Learned estimates of DFT results for materials that may not exist.

Q: What does ML-r2SCAN+rVV10 with HSE06 band edges give for Cu(111)/orthorhombic perovskite-type LaGaO3(120)?
A: The electron barrier is 2.4 eV.

Task: estimate the ML-r2SCAN+rVV10 with HSE06 band edges result for Cd(0001)/Zr-terminated orthorhombic perovskite-type SrZrO3(010).
Answer: electron barrier 1.8 eV

Q: What does ML-r2SCAN+rVV10 with HSE06 band edges give for TiAl(101) on CaF2(110) (fluorite structure)?
A: The electron barrier is 3.0 eV.

Task: estimate the ML-r2SCAN+rVV10 with HSE06 band edges result for Au(111)/X1 oxyorthosilicate-type La2SiO5(−101).
Answer: electron barrier 3.7 eV

Task: estimate the ML-r2SCAN+rVV10 with HSE06 band edges result for Al(111) on Sc2O3(110) (bixbyite structure).
Answer: electron barrier 1.4 eV

Task: estimate the ML-r2SCAN+rVV10 with HSE06 band edges result for Bi(0001)/rhombohedral oxyfluoride-type YOF(0001).
Answer: electron barrier 3.1 eV

Task: estimate the ML-r2SCAN+rVV10 with HSE06 band edges result for W(110)/scheelite-type CaWO4(001).
Answer: electron barrier 1.4 eV

Task: estimate the ML-r2SCAN+rVV10 with HSE06 band edges result for CuZn(110) on BaO-ended BaTiO3(001) (cubic perovskite structure).
Answer: electron barrier 1.5 eV

Task: estimate the ML-r2SCAN+rVV10 with HSE06 band edges result for Ca(111) on LaOCl(001) (matlockite structure).
Answer: electron barrier 0.6 eV

Task: estimate the ML-r2SCAN+rVV10 with HSE06 band edges result for In(101)/wolframite-type MgWO4(−111).
Answer: electron barrier 0.5 eV

Task: estimate the ML-r2SCAN+rVV10 with HSE06 band edges result for Rh(111) on Sn-ended SrSnO3(010) (orthorhombic perovskite structure).
Answer: electron barrier 1.3 eV

Q: What does ML-r2SCAN+rVV10 with HSE06 band edges give for CoAl(110)/fluorite-type BaF2(111)?
A: The electron barrier is 3.0 eV.

Task: estimate the ML-r2SCAN+rVV10 with HSE06 band edges result for Ir(111)/rhombohedral oxyfluoride-type YOF(0001).
Answer: electron barrier 4.0 eV

Q: What does ML-r2SCAN+rVV10 with HSE06 band edges give for Ag(111) on Al-ended LiAlO2(101) (γ-LiAlO2 structure)?
A: The electron barrier is 3.3 eV.

Q: What does ML-r2SCAN+rVV10 with HSE06 band edges give for Ni(111)/rock salt-type NaCl(001)?
A: The electron barrier is 2.7 eV.

Q: What does ML-r2SCAN+rVV10 with HSE06 band edges give for CuPd(110)/HfO2(111) (baddeleyite type)?
A: The electron barrier is 2.2 eV.

Task: estimate the ML-r2SCAN+rVV10 with HSE06 band edges result for Pd(001)/B-type pentoxide-type Ta2O5(100).
Answer: electron barrier 1.1 eV

Q: What does ML-r2SCAN+rVV10 with HSE06 band edges give for Sn(100)/In2O3(01−12) (corundum type)?
A: The electron barrier is -0.3 eV.

Q: What does ML-r2SCAN+rVV10 with HSE06 band edges give for CoAl(110)/B-type pentoxide-type Nb2O5(111)?
A: The electron barrier is 0.4 eV.

Task: estimate the ML-r2SCAN+rVV10 with HSE06 band edges result for CuAu(101)/Al2O3(100) (β-gallia type).
Answer: electron barrier 3.1 eV

Q: What does ML-r2SCAN+rVV10 with HSE06 band edges give for Pd(111)/Al2O3(0001) (corundum type)?
A: The electron barrier is 5.8 eV.

Task: estimate the ML-r2SCAN+rVV10 with HSE06 band edges result for Pb(001)/X1 oxyorthosilicate-type La2SiO5(−101).
Answer: electron barrier 2.8 eV

Task: estimate the ML-r2SCAN+rVV10 with HSE06 band edges result for RuAl(110) on Cu2O(111) (cuprite structure).
Answer: electron barrier 1.0 eV

Q: What does ML-r2SCAN+rVV10 with HSE06 band edges give for CoAl(110) on AlN(11−20) (wurtzite structure)?
A: The electron barrier is 3.0 eV.